Surrogate-model predictions for known or invented materials (not simulated directly)

When Pt₆Cu₂Zn (space group C2/m) is calculated with ML-r²SCAN, the ħω_p (max) is 4.12 eV.
When ZrMgSmPmSi₂O₁₀ (space group C2/m) is calculated with ML-r²SCAN, the transverse contraction ratio is 0.290.
We ran ML-r²SCAN on Zr₂Lu₂O₇ (space group C2/m) and found that its ZPVE is 62.1 meV per atom.
When Au₄AgCa₅ (space group P4/mmm) is calculated with ML-r²SCAN, the reflectivity (450 nm) is 46.1 %.
When NpSbSe (space group P2₁/m) is calculated with ML-r²SCAN, the elastic constant C66 is 46.3 GPa.
When CsBSe2 (space group C2/c) is calculated with ML-r2SCAN+rVV10, the estimated lowest direct bandgap including spin-orbit interaction is 2.72 eV.
We ran ML-r2SCAN+U on Sn₂Co₂₁EuF₄₈ (space group C2) and found that its saturation magnetisation μ_0M_s is 0.104 T.
We ran ML-r²SCAN on ZnNi₄V (space group C2/m) and found that its Im ε_inter at ħω = 0.75 eV is 64.
We ran ML-r²SCAN on CaPd (space group Cmcm) and found that its Θ_D from the first moment of the phonon DOS is 237 K.
We ran ML-r²SCAN on MnCoPd2 (space group P4/mmm) and found that its largest atomic magnetic moment is 4.1 μ_B.
When ordered SrMg₀.₅Zn₀.₅Au (space group Ibam) is calculated with ML-r²SCAN, the shear sound velocity is 1.45 km s⁻¹.
When SnCuPdNi (space group F4̄3m) is calculated with ML-r²SCAN, the Im ε_inter at ħω = 5 eV is 7.51.
We ran ML-r²SCAN on CrIn5 (space group Cmmm) and found that its elastic constant C44 is 15.5 GPa.
We ran ML-HSE06 on Mn19H13ClO (space group Pc) and found that its estimated fundamental gap including spin–orbit effects is 0.69 eV.
When AcRbS₂ (space group R3̄m) is calculated with ML-r2SCAN+rVV10 shifted to the HSE06 gap, the refractive index for 589 nm light polarised parallel to the c-axis is 2.08.
We ran ML-r²SCAN on AgOs₄Ta₅ (space group P4/mmm) and found that its SOC-corrected formation energy is -0.24 eV atom⁻¹.
We ran ML-r²SCAN on Cs₂ThCo₂O₆ (space group R3̄m) and found that its electron effective mass m_e* along the c direction is 24.2 m0.
When VNa₃Cs₆Se₁₀ (space group P2₁/c) is calculated with ML-r2SCAN+rVV10, the largest atomic magnetic moment is 1.05 μ_B.
When Ni12IrPdRh2 (space group Ama2) is calculated with ML-r²SCAN, the Im ε_inter at ħω = 1.25 eV is 44.3.
When RaFe2(P2O7)F2 (space group Pmmn) (at 300 K) is calculated with ML-r2SCAN+U, the phonon frequency below which 50% of the heat is carried is 50.6 cm-1.
We ran ML-r2SCAN+rVV10 with HSE06 band edges on nitrogen at the sulfur position (N_S) in TmCsS₂ (space group R3̄m) (remark: further charges may be stable; 4f levels left out) and found that its E_CBM - E(0/−) is 2.12 eV.
We ran ML-r²SCAN on AuAg₅Mg₂ (space group Pbam) and found that its worst-axis resistivity scaling figure of merit ρ_0 × λ is 11.0 ×10⁻¹⁶ Ω m².
When TiO₂(100) [P4₂/mnm] covered by rhombohedral La₂GeI₂(0001) is calculated with ML-r2SCAN+rVV10, the minimum distance across the interface d_min is 3.38 angstrom.
When Au₃PtZr₄ (space group Pmm2) is calculated with ML-r²SCAN, the E_coh with spin-orbit coupling is 5.56 eV atom⁻¹.